Formula, Symmetry, Case, Theory, Remark, Charge-state transition level (-/0) referenced to the VBM [eV]
chalcopyrite MgGeP2, -, Ge-site Al (AlGe), ML-HSE06 hybrid DFT, further charges may be stable, 0.08
GaS2, No. 122, S vacancy (VS), ML-DD-RSH-CAM, further charges may be stable, 2.39
Na4MgWO6, No. 43, O vacancy (VO), ML-r2SCAN with HSE06 band edges, further charges may be stable, 4.57
MgCd4S5, No. 119, Cd-on-S antisite (CdS), ML-r2SCAN+rVV10 with HSE06 band edges, further charges may be stable, 2.67
AlN, No. 186, Al-site Zr (ZrAl), ML-PBE0, further charges may be stable, 5.61
Al4Sb3As, No. 215, Sb-site C (CSb), ML-HSE06 hybrid DFT, further charges may be stable, 0.06
Li2W2O7, P-1, Nb on W's site, ML-DD-RSH-CAM, further charges may be stable, 2.88
Ba2Te3O8, C2/c, Ba vacancy, ML-r2SCAN with HSE06 band edges, further charges may be stable, 1.24
BaAl4O7, No. 62, Ba-site Pr (PrBa), ML-DD-RSH-CAM, further charges may be stable; 4f levels left out, 7.61
KNa2YSi6O15, Imma, N on O's site, ML-r2SCAN with HSE06 band edges, further charges may be stable, 2.91
ZnTa2O6, P42/mnm, Sc on Zn's site, ML-r2SCAN with HSE06 band edges, further charges may be stable, 4.07
AgCdInSe3, Cm, N on Se's site, ML-HSE06 hybrid DFT, further charges may be stable, 0.04
Al2Ge4O11, No. 2, Al-on-Ge antisite (AlGe), ML-r2SCAN+rVV10 with HSE06 band edges, further charges may be stable, 1.72
Y4Si2O7S3, No. 141, S-site P (PS), ML-r2SCAN with HSE06 band edges, further charges may be stable, 1.35
CuAsTeSe, No. 62, Se vacancy (VSe), ML-r2SCAN+rVV10 with HSE06 band edges, further charges may be stable, 0.42
CdP2, Pna21, Ge on P's site, ML-r2SCAN with HSE06 band edges, further charges may be stable, 0.73
BaCu2S2, No. 14, S self-interstitial (S_i), ML-r2SCAN+rVV10 with HSE06 band edges, further charges may be stable, 1.30
Hg3Al2Se6, No. 146, Al vacancy (VAl), ML-r2SCAN with HSE06 band edges, further charges may be stable, 0.71
HgZnTe2, No. 156, Zn-site vanadium, ML-HSE06 hybrid DFT, further charges may be stable, 1.14
HgCd2Se3, No. 9, Se-site Mn (MnSe), ML-r2SCAN+rVV10 with HSE06 band edges, further charges may be stable, 1.09
Ba3P6O6N8, No. 147, N-on-O antisite (NO), ML-HSE06 hybrid DFT, further charges may be stable, 1.37
CuInGeSe4, No. 82, Se-site N (NSe), ML-r2SCAN+rVV10 with HSE06 band edges, further charges may be stable, 0.68
Al4SiCN4, No. 160, Al-site Zn (ZnAl), ML-HSE06 hybrid DFT, further charges may be stable, 0.91
CaGa2S4, No. 70, Ca-site Cu (CuCa), ML-DD-RSH-CAM, further charges may be stable, 1.58
In15ReSe16S8, No. 1, Se vacancy (VSe), ML-r2SCAN+rVV10 with HSE06 band edges, further charges may be stable, 1.43
Ag3PSe4, P-43m, N on Se's site, ML-r2SCAN with HSE06 band edges, further charges may be stable, 0.12
Bi2SO5, C2, Bi vacancy, ML-HSE06 hybrid DFT, further charges may be stable, 0.69
AgCuZnSiTe4, No. 82, Si-site Al (AlSi), ML-DD-RSH-CAM, further charges may be stable, 0.03
Ag3AsSe3, No. 161, Ag-on-Se antisite (AgSe), ML-HSE06 hybrid DFT, further charges may be stable, 0.74
LaWN3, P21/m, interstitial N, ML-DD-RSH-CAM, further charges may be stable, 1.88
LiGeAsTe, No. 29, Ge vacancy (VGe), ML-r2SCAN+rVV10 with HSE06 band edges, further charges may be stable, 1.11